Estimated by a model fitted to DFT

aluminum(III) oxide (No. 12), Y_i migration, θ-phase, charge state +3; surrogate r2SCAN; migration barrier: 1.38 eV
2H-tungsten(IV) selenide, W-site Ti paired with Se-site P; ML-HSE06; complex binding energy for Fermi level at the conduction band minimum (isolated defects minus complex): -1.18 eV